ML-r²SCAN with HSE06 band edges gives the Ta2Co–ZnO(0001) interface (remark: this method failed a lab check) a Schottky barrier height for holes of 3.22 eV.
ML-r²SCAN with HSE06 band edges predicts that NbCrN on SiGe(110) (remark: this method failed a lab check) has a Schottky barrier height for holes of 0.35 eV.
ML-r²SCAN with HSE06 band edges gives the WB2–AlGaAs2(001) interface (remark: this method failed a lab check) a Schottky barrier height for holes of 0.92 eV.
ML-r²SCAN with HSE06 band edges gives the Nb2AlC–N-terminated diamond(111) interface (remark: this method failed a lab check) a Schottky barrier height for holes of 3.71 eV.
ML-r²SCAN with HSE06 band edges gives the PdSn–Si(001) interface (remark: this method failed a lab check) a Schottky barrier height for holes of 0.50 eV.
ML-r²SCAN with HSE06 band edges predicts that the TiPdGe–3C-SiC(001) interface (remark: this method failed a lab check) has a Schottky barrier height for holes of 1.85 eV.
ML-r²SCAN with HSE06 band edges predicts that HfGe on GaN(000-1) (remark: this method failed a lab check) has a Schottky barrier height for holes of 2.51 eV.
ML-r²SCAN with HSE06 band edges predicts that the HfRh3–Si(110) interface, with segregated Ga (remark: this method failed a lab check) has a Schottky barrier height for holes of 0.45 eV.
ML-r²SCAN with HSE06 band edges gives the Nb3Ge–SiGe(001) interface (remark: this method failed a lab check) a Schottky barrier height for holes of 0.47 eV.
ML-r²SCAN with HSE06 band edges gives the Ni3Ge–CdTe(001) interface (remark: this method failed a lab check) a Schottky barrier height for holes of 0.81 eV.
ML-r²SCAN with HSE06 band edges gives VCoSi on Si(001) (remark: this method failed a lab check) a Schottky barrier height for holes of 0.52 eV.
ML-r²SCAN with HSE06 band edges predicts that the PtIn2–Ga2AsSb(001) interface (remark: this method failed a lab check) has a Schottky barrier height for holes of 0.19 eV.